Estimates, from a fitted model

Columns: ML-estimated lattice constant c [ångströms]; ML-estimated heat of formation [eV per atom]; ML-estimated thermal conductivity [W m⁻¹ K⁻¹]; ML-estimated volume per atom [Å^3]; ML-estimated polycrystalline bulk modulus [gigapascals]
GdCo₂Sn₂ (P4/nmm, no. 129) is 9.99 -0.41 17.0 19.1 100
SrGa₂As₂ (P6₃/mmc, no. 194) is 16.25 -0.77 4.48 24 61
CaLiAs (P63/mmc) is 7.32 -1.2 4.23 21 46
Nd₀.₆La₀.₄ZnNi₄ (P6/mmm, no. 191) is 9.77 -0.35 19.7 14.5 130
Ca₃KSiO₆ (R3̄c, no. 167) is 13.42 -3.2 2.14 13.7 90
SePtGa (P-62c) is 9.29 -0.65 4.37 18.8 110
ZrOs2Se2 (I4/mmm) is 9.86 -0.58 9.2 19.0 90
Na6SbSn (P63/mmc) is 12.74 -0.37 1.05 29 20
EuTe2As2 (I4/mmm) is 15.92 -0.76 1.19 29 31
RbIn₆Ag₄ (P6̄m2, no. 187) is 5.93 -0.13 26.9 24 52
Rb7Zr6F31 (R-3) is 9.07 -3.8 1.42 16.4 24
Ti0.8949Sc0.0471Fe1.902Mo0.156 (P63/mmc) is 9.81 -0.24 9.5 13.0 190
Cs₀.₉K₀.₁CaCO₃F (P6̄2m, no. 189) is 5.26 -2.6 1.31 16.1 52
Ce₂Y₅B₂ (R3̄m, no. 166) is 16.22 -0.24 7.0 26 48
GeBiBrN₂ (I4/mmm, no. 139) is 12.11 -0.18 2.21 18.9 54
Ce₂PtB₃ (P6/mmm, no. 191) is 5.51 -0.78 6.7 15.1 130
Ba₆Sr₆Li₅Cu₉O₂₉ (P4/mmm, no. 123) is 11.55 -2.0 1.95 13.3 100
Nd₅Sb₃ (P6₃/mcm, no. 193) is 6.71 -1.1 4.62 30 62
Ca3Ga3As5 (R-3c) is 13.65 -0.9 2.13 23 55
Gd5Mg5Al12Ni4Si6 (P4/mmm) is 8.25 -0.54 18.1 18.0 90
SrTiF₆ (R3̄m, no. 166) is 7.85 -3.8 2.03 12.9 54
Ag₂W₁₅S₁₉ (R3̄c, no. 167) is 13.07 -0.57 2.79 18.1 100
Sr₃NiRuO₆ (R3̄c, no. 167) is 11.20 -2.3 2.16 13.4 130
F₀.₁₅Ca₀.₈₈Mn₀.₈₄Mg₀.₁₁₅Fe₀.₀₁₅C₂O₆ (R3̄, no. 148) is 17.44 -2.2 4.18 10.9 100
LiCaP (P63mc) is 6.58 -1.2 4.77 19.5 50
SrY6Si3Au6O24F2 (P3) is 6.20 -2.5 2.04 13.1 140
V₀.₄₇Ti₀.₅₃O₂ (P4₂/mnm, no. 136) is 4.444 -2.9 3.87 10.2 210
Tb₂Re₃Au₅ (P4/mnc, no. 128) is 7.45 -0.27 17.8 18.3 160
Gd₃Ga₇Ag₂ (R3̄m, no. 166) is 13.42 -0.57 14.1 19.5 79
Ce₃WBr₃O₆ (P6₃/m, no. 176) is 6.08 -3.0 1.49 17.3 90
Cd₀.₈₉Mn₀.₁₁GeAs₂ (I4̄2d, no. 122) is 11.72 -0.11 3.40 24 69
Nd₀.₇La₀.₃AgMgAs₂ (P3̄m1, no. 164) is 7.96 -0.9 1.43 23 62